| compound | symmetry | case | theory | result |
|---|---|---|---|---|
| MnB | C2/m, #12 | - | ML-r²SCAN | mean linear thermal expansion at 300 K 7.7 ppm/K |
| MgNbFe4 | F-43m, #216 | neutral Nb vacancy defect, Nb-rich | ML-r²SCAN | formation energy 3.10 eV |